Surrogate-model predictions

[ML-r2SCAN+rVV10] Na3OCl(100)/MgB4(101): work of separation = 2.09 J/m^2
[ML-r2SCAN+rVV10] BaZnOS(110)/BaMg2As2(10-11): work of separation = 1.4 J/m^2
[ML-r2SCAN+rVV10] Al(100)/Sb2S3(101) (remark: this method failed a lab check: work of separation): work of separation = 0.86 J/m^2
[ML-r2SCAN+rVV10] P-43m Cu3VS4(110) on F-43m CuI(110): work of separation = 0.53 J/m^2
[ML-r2SCAN+rVV10] Cu(111)/TiAl-terminated Ti3AlN(111) (antiperovskite type) stack (remark: this method has passed no lab check, and failed one on pairs that react): work of separation = 3.69 J/m^2
[ML-r2SCAN+rVV10] P63/mcm Hf5Al3N(0001) on Pm-3m CoGa(111): work of separation = 4.51 J/m^2
[ML-r2SCAN+rVV10] LaZn5(11-21)/BeS(110) (remark: this method failed a lab check: work of separation): work of separation = 0.71 J/m^2
[ML-r2SCAN+rVV10] Pd(111)/PtSi(210) (MnP type) stack (remark: this method has passed no lab check, and failed one on pairs that react): work of separation = 3.49 J/m^2